Surrogate-model predictions:

## TiGeWO6 (space group Cc)
ML-r²SCAN results
mh: 2.96 m_e

## KAg3O2 (space group Ibam)
ML-r²SCAN results
mh: 1.10 m_e

## PdSe2I3Br3 (space group P2)
ML-r²SCAN+rVV10 results
mh: 1.54 m_e

## Ca2Cu5O7 (space group P2/m)
ML-r²SCAN results
mh: 1.30 m_e